Estimated by a model fitted to DFT

According to estimated HSE06, the complex formed by selenium at the oxygen position and an interstitial chromium atom in monoclinic hafnium(IV) oxide (space group P2_1/c) (remark: shallow levels aren't counted) has a (8+/6+) CTL below the CBM of 5.25 eV.

According to estimated HSE06, the complex formed by cadmium at the copper position and magnesium at the copper position in cuprite red copper oxide (remark: shallow levels aren't counted) has a (+/0) CTL below the CBM of 0.79 eV.

According to ML-estimated HSE06, Zn on Ga's site next to interstitial Ni in zinc-blende GaSb (space group F-43m) (remark: shallow levels aren't counted) has a (0/-) CTL below the CBM of 0.63 eV.

At the ML-predicted HSE06 level, the complex formed by tin on a lattice site and an interstitial iron atom in cubic diamond (carbon) (remark: shallow levels aren't counted) shows a (2+/+) CTL below the CBM of 4.26 eV.